The following values are all machine-learning estimates of the named functional's results, rather than calculations or measurements. Some random noise has been added.

For Sb on the Si sublattice sitting between the Tm film and the SiGe(001) surface (remark: an idealized interface), the segregation energy (dopant energy at the best interface site minus that inside the semiconductor) expected from ML-estimated r2SCAN is -1.4 eV.
For W at an interstitial site located at the Ge(110)/Pt3Sn (relaxed from COD 1523555) boundary (remark: an idealized interface), we find the ML-estimated r2SCAN interface segregation energy (lowest-energy interface site minus semiconductor bulk site) to be -4.0 eV.
Our ML-estimated r2SCAN estimate of the segregation energy (best interface site versus semiconductor bulk, negative values favour pile-up) for an interstitial Ti atom at the interface between Gd (hcp) and SiGe(110) (remark: an idealized interface) is -3.9 eV.
Estimated defect-pair binding energy (all species neutral, positive for attraction) for one H atom in an interstitial position paired with the Sb-on-W substitution at nearest-neighbour distance in WS2 (P63/mmc) (ML-estimated HSE06): 1.2 eV.
In ML-estimated r2SCAN, the dopant segregation energy (best interface site relative to the semiconductor interior, negative if the interface is preferred) associated with an interstitial Mn atom at the junction of Yb and SiGe(001) (remark: an idealized interface) is about -2.8 eV.
The predicted work of separation after relaxation for the W(110)/orthorhombic perovskite-type CaZrO3(001) stack with an amount of Cl equivalent to 1/2 ML between the layers (remark: this method failed a lab check: a work of adhesion's change between two substrates), using ML-estimated r2SCAN+rVV10, is about 0.38 J/m2.
With the ML-estimated HSE06 functional, the pair binding energy (energy of the isolated neutral defects minus that of the neutral pair) for one Co atom in an interstitial position as a nearest neighbour of the N interstitial in Al2O3 (C2/m) works out to about 5.3 eV.
Result for an interface between Mo3Ge and Si(001) containing one Te atom in place of a host Si atom (remark: an idealized interface), ML-estimated r2SCAN level, segregation energy (best interface site versus semiconductor bulk, negative values favour pile-up): -2.73 eV.
